orthorhombic Ni3Zr2Si4(001) (#64) by ML-r²SCAN → isotropic part of the surface stress tensor (positive for tension) 1.70 N/m
monoclinic Sc4PdS8 (#13) by ML-r²SCAN → vt 3.00 km/s